Estimates, from a fitted model

Columns: ML-estimated band gap [eV]; ML-estimated Debye characteristic temperature [K]; ML-estimated Youngs modulus [GPa]; ML-estimated energy of formation [eV/atom]; ML-estimated thermal conductivity [W/(cm K)]
Ba₂Y₂Cu₄O₉ (barium yttrium copper oxide) | 1.64, 406, 163, -2.2, 0.0463
Sr₂Sc₀.₇₅Al₀.₂₅NbO₆ | 3.90, 525, 228, -3.4, 0.0332
Ba₂SmIn₅Fe₂Se₁₃ | 1.25, 191, 48.6, -1.1, 0.0053
Rh₄S₇ (rhodium sulfide) | 0.73, 416, 174, -0.53, 0.097
Ag₂.₄Hg₃.₆AsS₅Br | 1.92, 150, 35.8, -0.25, 0.00269
La₂Ge₅Sb₆O₂₈ | 3.90, 416, 131, -2.0, 0.0421
Ga₀.₆Sc₁.₄S₃ (gallium scandium sulfide) | 2.29, 371, 90, -1.8, 0.0272
Zn₀.₁Hg₀.₉S (zinc mercury sulfide) | 1.29, 160, 42.0, -0.32, 0.0076
GePb₂Se₃ | 0.40, 174, 52, -0.43, 0.0070
Mn₀.₉₃₁Cd₀.₀₄₉Sn₀.₉₉Cu₂.₀₅Se₄ | 1.23, 220, 54, -0.46, 0.0215
La₂S₀.₈Cr₀.₂O₆ | 3.63, 357, 96, -3.0, 0.0279
MoS₁.₀₃Se₀.₉₇ (space group P6₃/mmc, No. 194) | 1.66, 283, 92, -0.9, 0.354
LiGdS₂ (lithium gadolinium sulfide) | 3.37, 298, 73, -2.1, 0.0215
K₃YSc₃P₅O₂₀ | 5.93, 510, 108, -3.1, 0.0263
CuI2O8 | 2.63, 241, 44.0, -0.30, 0.0295
Mn₀.₉₆Co₀.₀₄O (manganese cobalt oxide) | 3.72, 501, 142, -2.0, 0.061
BaS₃SbTl | 2.12, 166, 33.3, -1.0, 0.0061
CdBiClS0.3O1.7 | 2.56, 207, 58, -1.3, 0.0102
BaTi₀.₉₅Zr₀.₀₅P₂O₈ | 3.45, 447, 109, -3.0, 0.0253
EuScCuO₃ (europium scandium copper oxide) | 2.21, 379, 138, -2.9, 0.0296
SiS1.95Se0.05 | 3.39, 242, 23.8, -0.9, 0.054
Te0.95W0.05O2 | 3.43, 245, 58, -1.2, 0.0195
Ni₀.₂₅Mg₀.₇₅As₂O₆ | 4.20, 502, 142, -1.7, 0.060
Ca₃FeN₃ (calcium iron nitride) | 0.87, 447, 114, -0.9, 0.0375